# Values estimated by a neural network

KBaVF6 (potassium barium vanadium fluoride) (space group P3m1) | ML-r2SCAN+U | effective mass of a hole (m*_h) 29.2 m_0
HgZnSn2P4 (space group P21) | ML-r2SCAN+rVV10 | effective mass of a hole (m*_h) 0.41 m_0
C8H14ClNO (space group P2) | ML-r2SCAN+rVV10 | effective mass of a hole (m*_h) 8.9 m_0
SrZrP2O8 (space group P-1) | ML-r2SCAN+rVV10 | effective mass of a hole (m*_h) 5.8 m_0
Sr2CoVO6 (space group C2/m) | ML-r2SCAN+U | effective mass of a hole (m*_h) 2.54 m_0
Sn4La2O7 (tin lanthanum oxide) (space group P-1) | ML-r2SCAN+rVV10 | effective mass of a hole (m*_h) 1.32 m_0
Hg2Cr2O8·H2O (space group C2/c) | ML-r2SCAN+rVV10 | effective mass of a hole (m*_h) 3.23 m_0
MnRbAs2O7 (space group C2) | ML-r2SCAN+U | effective mass of a hole (m*_h) 3.8 m_0
C5H18CeClO10 (space group P-1) | ML-r2SCAN+rVV10 | effective mass of a hole (m*_h) 48 m_0
AgVMoS4 (silver vanadium molybdenum sulfide) (space group Cmcm) | ML-r2SCAN+rVV10 | effective mass of a hole (m*_h) 1.17 m_0
Ag5Rh2F12 (silver rhodium fluoride) (space group C2/m) | ML-r²SCAN | effective mass of a hole (m*_h) 6.6 m_0
YCuCaTeSe2 (space group Cmcm) | ML-r²SCAN | effective mass of a hole (m*_h) 0.56 m_0
Ar3KGdPo2 (space group Pnma) | ML-r2SCAN+rVV10 | effective mass of a hole (m*_h) 1.17 m_0
SrCaHf2N4 (strontium calcium hafnium nitride) (space group P4mm) | ML-r²SCAN | effective mass of a hole (m*_h) 0.78 m_0
BeZrO3 (beryllium zirconium oxide) (space group R-3c) | ML-r²SCAN | effective mass of a hole (m*_h) 1.76 m_0
Ga3F8 (space group Immm) | ML-r²SCAN | effective mass of a hole (m*_h) 2.99 m_0
Al2RaSi2O8 (space group P-3) | ML-r²SCAN | effective mass of a hole (m*_h) 7.8 m_0
Ba2MgSnS5 (barium magnesium tin sulfide) (space group Cmc21) | ML-r2SCAN+rVV10 | effective mass of a hole (m*_h) 1.74 m_0
V2MnAg2SrO8 (space group C2/c) | ML-r2SCAN+U | effective mass of a hole (m*_h) 5.6 m_0
Ca3CdHf2O8 (space group P-3m1) | ML-r²SCAN | effective mass of a hole (m*_h) 2.89 m_0
Mn2InGaO6 (manganese indium gallium oxide) (space group C2/c) | ML-r2SCAN+U | effective mass of a hole (m*_h) 3.3 m_0
NiNb3SbP6O26 (space group Cc) | ML-r²SCAN | effective mass of a hole (m*_h) 10.5 m_0
NaAl2AcF8 (sodium aluminum actinium fluoride) (space group I422) | ML-r²SCAN | effective mass of a hole (m*_h) 3.7 m_0
CaTl2Br4F2 (space group I4/mmm) | ML-r2SCAN+rVV10 | effective mass of a hole (m*_h) 1.13 m_0